Surrogate-model predictions

| compound | method | remark | result |
|---|---|---|---|
| Nb2Se3(10-1)/LaBi(100) interface | ML-estimated r²SCAN+rVV10 | - | work of separation (WoS) 0.7 J/m² |
| C2/m TaAs2(10-1) on Im-3m W(110) | ML-estimated r²SCAN+rVV10 | - | work of separation (WoS) 3.1 J/m² |
| Rh(111) on MgF2(110) (rutile structure) | ML-estimated r²SCAN+rVV10 | this method failed a lab check: a work of adhesion's change between two substrates | interfacial cleavage energy 0.6 J/m² |
| Ir(110)/K2O(110) interface | ML-estimated r²SCAN+rVV10 | this method failed a lab check: work of separation | work of separation (WoS) 1.6 J/m² |
| Fm-3m Fe3Si(110) on F-43m GaP(110) | ML-estimated r²SCAN+rVV10 | this method failed a lab check: work of separation | work of separation (WoS) 2.2 J/m² |
| NbO(100)/ThRh3(111) interface | ML-estimated r²SCAN+rVV10 | - | work of separation (WoS) 3.9 J/m² |
| Ge2ON2(100)/BiO2(100) interface | ML-estimated r²SCAN+rVV10 | - | work of separation (WoS) 0.6 J/m² |
| Ru7B3(10-10)/YN(100) interface | ML-estimated r²SCAN+rVV10 | this method failed a lab check: work of separation | work of separation (WoS) 2.6 J/m² |